The numbers that follow are not calculations or measurements: all are machine-learned estimates of what the specified method would give. Some random noise has been added.

For Ga(010) bonded to Al2O3(01-12) (corundum structure) with Cl at a dose of 1.2e15 cm^-2 in between (remark: this method failed a lab check: a work of adhesion's change between two substrates), the ML-predicted r2SCAN+rVV10 relaxed work of separation (cost per unit area of detaching the film, with the impurity on the more favourable face) is about 0.6 J/m2.
We report the ML-predicted r2SCAN relaxed separation work for Cd(0001) bonded to Al-ended aluminium diboride-type AlB2(0001) with H at 3.7 atoms per nm² in between (remark: not checked against measurements) as 0.5 J/m².
ML-predicted r2SCAN+rVV10 relaxed separation work for the Sn(100)-on-TiN(001) (rock salt structure) interface carrying 4.5e14 C atoms per square centimetre (remark: this method has passed no lab check, and failed one on pairs that react): about 0.87 J/m².
As for La(111) bonded to HfC(001) (rock salt structure) with 1.0e15 O atoms per square centimetre in between (remark: not checked against measurements), the relaxed film-substrate work of separation with ML-predicted r2SCAN comes out at about 1.6 J/m2.
Evaluating the work of separation (relaxed, with the impurity staying on whichever surface gives the lower energy) for Si2N2O(110) (sinoite structure) covered first with 4.0e14 atoms/cm² of O and then with Sc(0001) (remark: not checked against measurements) with ML-predicted r2SCAN gives 2.4 J/m2.
For reference, the ML-predicted r2SCAN relaxed film-substrate work of separation for an interface holding 1.4e15 Si atoms per square centimetre between Ru(0001) and NbC(001) (rock salt structure) (remark: not checked against measurements) is 1.9 J/m².
This section concerns Ni(111) on cubic perovskite-type KTaO3(110) with a sheet density of 3.3e14 C atoms per cm² where the two meet (remark: not checked against measurements), whose relaxed separation work in ML-predicted r2SCAN is 0.9 J/m2.
For reference, the ML-predicted r2SCAN relaxed work of separation (impurity left on the energetically preferred surface) for a layer of Cu3Au(111) on a substrate of fluorite-type CaF2(111) with B at 11.2 atoms per nm² sandwiched between them (remark: not checked against measurements) is about 0.1 J/m2.
[ML-predicted r2SCAN] The relaxed separation work for a layer of Au(111) on a substrate of TiN(110) (rock salt structure) with a sheet density of 1.1e15 O atoms per cm² sandwiched between them (remark: not checked against measurements) is 0.08 J/m2.
ML-predicted r2SCAN predicts the relaxed work of separation (impurity left on the energetically preferred surface) for Hf-ended orthorhombic perovskite-type SrHfO3(101) coated with W(110), with B impurities at 1.1e15 cm⁻² at the boundary (remark: not checked against measurements) to be about 1.1 J/m2.
Question: For an overlayer of Au(111) on rock salt-type SrO(001) with a sheet density of 6.1e14 C atoms per cm² at the buried interface (remark: this method failed a lab check: a work of adhesion's change between two substrates), what is the work of separation in ML-predicted r2SCAN+rVV10? Answer: about 0.50 J/m2.
Estimated relaxed separation work (lower of the values for leaving the impurity on the film or on the substrate) for the Ag(111)/Ti5Si3(10-10) (Mn5Si3 structure) interface with a sheet density of 8.6e14 H atoms per cm² (remark: not checked against measurements) (ML-predicted r2SCAN): 1.3 J/m2.
The work of separation after relaxation that ML-predicted r2SCAN+rVV10 assigns to the Mo(110)/CrB-type NbB(010) junction incorporating 9.6 atoms of F per square nanometre (remark: this method has passed no lab check, and failed one on pairs that react) is 1.5 J/m2.
At the ML-predicted r2SCAN+rVV10 level, the separation energy per unit area (after relaxation, impurity kept on the side that minimizes the energy) for Pt(001) deposited over O at a dose of 4.7e14 cm^-2 on Si3N4(0001) (β-silicon nitride structure) (remark: this method failed its lab check) is 2.14 J/m2.
Going by ML-predicted r2SCAN, the work of separation for the Na(110)/rhombohedral perovskite-type LaAlO3(11-20) interface with 6.2e14 O atoms per square centimetre (remark: not checked against measurements) should be about 1.2 J/m².
ML-predicted r2SCAN+rVV10 work of separation after relaxation for NiAl(110) on α-MoB-type WB(112) with Cl at 12.1 atoms per nm² trapped beneath the film (remark: this method has passed no lab check, and failed one on pairs that react): 1.27 J/m2.
The ML-predicted r2SCAN+rVV10 data give the impurity-modified work of separation for cubic perovskite-type SrMoO3(110) coated with In(101), with 10.8 atoms of Cr per square nanometre at the boundary (remark: this method has passed no lab check, and failed one on pairs that react) as 2.5 J/m².
